Surrogate-model predictions

| formula | functional | remark | work of separation [J/m^2] |
|---|---|---|---|
| F-43m BeSe(111)A on P-3m1 Ge2As2Te5(0001) | ML-predicted r2SCAN+rVV10 | - | 0.3 |
| Be(0001) on Si-ended W5Si3(110) (W5Si3 structure) | ML-predicted r2SCAN+rVV10 | this method has passed no lab check, and failed one on pairs that react | 2.23 |
| I41/amd HfSiO4(100) on P3121 Te(10-10) | ML-predicted r2SCAN+rVV10 | - | 0.33 |
| F-43m GaAs(111)B on P63/mmc CaIn2P2(0001) | ML-predicted r2SCAN+rVV10 | - | 1.64 |
| TiO(20-1)/ScSe(100) | ML-predicted r2SCAN+rVV10 | - | 0.91 |
| K2Te(111)/ZnO(11-20) | ML-predicted r2SCAN+rVV10 | - | 0.55 |
| TiN(001) on In2O3(01−12) (corundum structure) | ML-predicted r2SCAN+rVV10 | this method failed a lab check: a work of adhesion's change between two substrates | 2.18 |
| Mo2C(101)/ZrTe2(0001) | ML-predicted r2SCAN+rVV10 | - | 1.71 |
| CdF2(110)/GaSb(110) | ML-predicted r2SCAN+rVV10 | - | 0.71 |
| Cu3TaTe4(110)/NaHF2(01-12) | ML-predicted r2SCAN+rVV10 | - | 0.31 |
| VN(100)/hexagonal NbN(10-10) | ML-predicted r2SCAN+rVV10 | - | 3.24 |
| Pd(100)/Mo2B(001) | ML-predicted r2SCAN+rVV10 | - | 5.43 |